Surrogate-model predictions:

Task: estimate the ML-r²SCAN result for MnCu2Zn6 (space group C2/m).
Answer: ΔEf -0.1 eV per atom

Task: estimate the ML-r²SCAN result for Fe9In3Zr2Ca2 (space group Cmmm, no. 65).
Answer: plasma energy 2.8 eV

Q: What does ML-r²SCAN give for a neutral N vacancy (V(N)) in ScLa5N6 (space group C2/m, no. 12) (N-rich growth conditions)?
A: The energy of formation is 1.8 eV.

Task: estimate the ML-r2SCAN+rVV10 with HSE06 band edges result for R-3c Ti2O3(01-12) on Fm-3m PbSe(100) (remark: this method failed a lab check).
Answer: Schottky barrier Φn -0.8 eV